ML estimates for known or invented materials.

[ML-DFT (r2SCAN)] VAcO4 (No. 14): magnetic moment per atom = 0.000 μB per atom
[ML-DFT (r2SCAN)] AlPt2Zn2Sb (No. 122): elastic stiffness C66 = 37.6 GPa
[ML-r2SCAN+rVV10] SnTh2BaN (No. 123): interband part of Im ε(ω) at a photon energy of 1 eV = 18.8
[ML-r2SCAN+U] ScFeMnO4 (No. 74), at 300 K: median vg (heat carriers) = 3.70 km/s
[ML-DFT (r2SCAN)] V2Sn2O5S2 (No. 139): interband part of Im ε(ω) at a photon energy of 5 eV = 6.43
[ML-hybrid DFT (HSE06)] Zn7P10 (No. 43), P-on-Zn antisite defect (P(Zn)) (remark: further charges may be stable): (+1/0) thermodynamic transition level below the conduction band edge = 0.82 eV
[ML-r2SCAN+U and HSE06] W2Mn2LaCa3O12 (No. 1): refractive index = 2.15
[ML-DFT (r2SCAN)] RhSrO3 (No. 63), neutral Sr vacancy (V(Sr)), Sr-rich: change in total magnetic moment = 1.61 μ_B
[ML-DFT (r2SCAN)] Rh8CoZn3Al12Mg12 (No. 160): 450 nm reflectance = 52.3 %
[ML-r2SCAN + spin-orbit coupling] KSb2S3 (No. 166): conduction-band spin splitting = 0.0 meV
[ML-DFT (r2SCAN)] Yb5Ag4Sb5Au6 (No. 109): solar absorptivity of the opaque material = 49.9 %
[ML-r2SCAN shifted to the HSE06 gap] BaGeN2 (No. 62): refractive index for 589 nm light polarised parallel to the c-axis = 2.34